# A fitted model's guesses for possibly hypothetical materials (not calculations)

At the ML-r2SCAN level, Y₆In₄Ga₉Rh₉ in Immm shows an interband ε2 at 1.25 eV of 28.
At the ML-r2SCAN level, a (100)-oriented Zn₄BeO₅ surface in I4̄m2 shows a predicted surface gap of 1.7 eV.